Estimates, from a fitted model

For each compound: ML-estimated volume per atom [Å³]; ML-estimated thermal conductivity [W/m·K]; ML-estimated bulk modulus [GPa]; ML-estimated Debye temperature θ_D [K]; ML-estimated melting point [K]
Na₁₀Si₆Ge₃ = 24.7 1.3 25.4 295 791
Sr₂Hg₃Pd₇O₁₄ = 12.96 2.6 144 286 1397
RbBa4Ga5Se12 = 29.4 0.67 28.5 183 1235
Y₆.₈Sc₀.₂C₂I₁₂N = 33.3 1.0 24.5 156 1175
Sr₂PI = 34.5 1.7 31.5 217 1683
WNi = 13.19 41 271 401 2021
hexagonal ZrPtAl (P6̄2m, No. 189) = 17.50 7.3 168 283 1944
CeS₁₀P₄ = 24.8 1.8 19.6 224 907
NbH₈N₂F₇ = 9.17 1.5 19.3 324 397
I-42m FeCu2HgS4 = 19.49 2.6 75 246 1073
GaAs₀.₀₂P₀.₉₈ = 20.4 49 86 442 1648
P4mm Bi2ZnTiS6 = 22.8 0.9 41.6 226 1120
Tb2EuO4 = 15.11 2.3 124 363 2291
Ti₄PH₁₂I = 9.74 3.3 49.9 408 932
Rb₂CaPdF₈ = 16.49 1.1 33.4 260 885
LiH₃C₃SI₃N₂ = 20.3 1.3 9.9 157 495